Surrogate-model predictions for possibly hypothetical materials (not first-principles results):

Y$_2$Cu$_2$Al (#127) | ML-r2SCAN | Im ε$_{inter}$ at ħω = 0.75 eV: 46
Cu$_4$Ag$_{28}$As$_3$P$_{21}$ (#8) | ML-r2SCAN | Im ε$_{inter}$ at ħω = 0.75 eV: 21
NdRh3As2 (Imma, orthorhombic) | ML-r2SCAN | Im ε$_{inter}$ at ħω = 0.75 eV: 37
EuNiClO6 (P312) | ML-r2SCAN | Im ε$_{inter}$ at ħω = 0.75 eV: 3.3